Surrogate-model predictions

formula  symmetry  system  method  migration barrier [eV]
Si  Fd-3m  I_Si + V_Si complex in charge state -1, diamond-cubic  ML-predicted r2SCAN  1.88